Approximate values from a learned model.

ML-r2SCAN predicts that La2AuAl3 in R-3m has a minimum plasma energy ħω_p of 3.96 eV. ML-r2SCAN+U predicts that Fr2TlFeBr6 in Fm-3m has a vibrational free energy at 50 K of 11.6 meV per atom. ML-r2SCAN gives Mg6Ti8In9N17 in Pnnm a max. plasma freq. of 3.84 eV. ML-r2SCAN+U gives TlPr3O6 in Cmc21 (remark: 4f moments left out) a total magnetic moment per atom of 0.000 μB per atom.